Surrogate-model predictions for real and hypothetical materials (not simulated directly)

When an AgInSSe(010) slab [Cc, No. 9] (from the bulk band edges) is calculated with ML-r2SCAN+rVV10, the IP is 5.8 eV.
We ran ML-HSE06 hybrid DFT on the (10-10) surface plane of KH (potassium hydride) [P63/mmc, No. 194] (from the bulk band edges) and found that its IP is 3.8 eV.
We ran ML-HSE06 hybrid DFT on the (101) surface of ZnF2 [P42/mnm] (from the bulk band edges) and found that its IP is 9.7 eV.
We ran ML-r2SCAN meta-GGA on the (0001) surface plane of Na2IrF6 (sodium hexafluoroiridate(IV)) [P-3m1, No. 164] (from the bulk band edges) and found that its IP is 6.4 eV.
When the (11-20) surface of Y3CuSiS7 [P63] (from the bulk band edges) is calculated with ML-r2SCAN meta-GGA, the IP is 4.5 eV.
We ran ML-r2SCAN meta-GGA on a PdTaBO6(011) slab [P-1, No. 2] (from the bulk band edges) and found that its IP is 7.9 eV.
We ran ML-HSE06 hybrid DFT on the (100) surface of CaSiP2 [P41212] (from the bulk band edges) and found that its IP is 4.9 eV.
When the (0001) surface of Ag2Bi2Al2S3F8 [P-62c] (from the bulk band edges) is calculated with ML-r2SCAN+rVV10, the IP is 5.8 eV.
We ran ML-r2SCAN meta-GGA on a SrDy2Si2PdO9(101) slab [P4/mbm, No. 127] (from the bulk band edges) (remark: 4f levels left out) and found that its IP is 5.6 eV.
We ran ML-HSE06 hybrid DFT on a Ca4Nb2O9(01-1) slab [P-1, No. 2] (from the bulk band edges) and found that its IP is 7.0 eV.
When the (10-10) surface of SrMg2Sb2 [P-3m1] (from the bulk band edges) is calculated with ML-r2SCAN+rVV10, the IP is 3.2 eV.
When an Y6AlBr10(001) slab [P-1, No. 2] (from the bulk band edges) is calculated with ML-r2SCAN+rVV10, the IP is 3.8 eV.
We ran ML-r2SCAN meta-GGA on the (10-1) surface of Sr3AlN3 [P21/c] (from the bulk band edges) and found that its IP is 2.1 eV.
We ran ML-HSE06 hybrid DFT on the (10-1) surface of Sr4SiN4 [P21/c] (from the bulk band edges) and found that its IP is 2.6 eV.
We ran ML-HSE06 hybrid DFT on the (010) surface of C3H4Cl2N4O4 [Cc] (from the bulk band edges) and found that its IP is 7.6 eV.
We ran ML-HSE06 hybrid DFT on an Ag4Mn3O8(10-11) slab [R32, No. 155] (from the bulk band edges) and found that its IP is 6.2 eV.